Rough figures, taken from calculations and perturbed at random

Crystal; Space group; System; Functional; Remark; Result
crystalline InGaZnO4, with Ga and Zn ordered in rows; -; nearest-neighbor pair of a H atom at an interstitial site and Mg in place of one Zn atom; approximate HSE06; -; binding energy, neutral complex from neutral partners -0.36 eV
diamond cubic Si; -; B replacing a Si atom paired with interstitial Cu; approximate HSE06; -; Fermi-level-dependent binding energy at mid-gap 0.29 eV
4H-SiC; -; substitutional sulfur on the carbon sublattice next to a nitrogen interstitial; approximate HSE06; N_i can rearrange into a lower defect; binding energy (positive if they attract) (Fermi level at the conduction band's bottom) 1.04 eV
diamond-cubic Ge; Fd-3m; In on Ge's site next to interstitial Li; approximate HSE06; -; binding energy (positive if they attract) (between neutral defects) 0.92 eV
wurtzite AlN; -; beryllium at an aluminum site paired with a hydrogen interstitial; approximate HSE06; -; equilibrium binding energy at mid-gap 1.73 eV
wurtzite GaN; -; Li atom occupying a Ga site next to interstitial F; approximate HSE06; "Li_Ga–F_i(+1) can rearrange into a lower defect; Li_Ga–F_i can rearrange into a lower defect; F_i can rearrange into a lower defect"; fixed-charge binding energy for Li_Ga(0) + F_i(+1) → Li_Ga–F_i(+1) 1.91 eV
diamond; -; Al_C-Ge_C pair; approximate HSE06; -; binding energy (positive if they attract) (Al_C(0) + Ge_C(0) → Al_C–Ge_C(0)) -1.1 eV
CuAu-type InGaAs2; -; substitutional Si on the Ga sublattice next to a Zn atom occupying a Ga site, an ordered alloy; approximate HSE06; -; binding energy for E_F pinned at mid-gap 0.66 eV
bixbyite In2O3; Ia-3; single H interstitial adjacent to C at a site normally held by O; approximate HSE06; the host may rearrange around C_O–H_i(+3); binding energy of the +3 complex 0.1 eV
beta-Ga2O3; C2/m; Cl substituting for O next to S occupying one O site; approximate HSE06; -; binding energy at E_F = mid-gap -0.09 eV
monoclinic HfO2; -; Lu substituting for Hf next to Y substituting for Hf; approximate HSE06; -; energy released by the reaction Lu_Hf(-1) + Y_Hf(-1) → Lu_Hf–Y_Hf(-2) 0.28 eV
zinc-blende GaAs; F-43m; Be_Ga substitution paired with a H interstitial; approximate HSE06; -; complex binding energy with E_F at the valence band's top 0.75 eV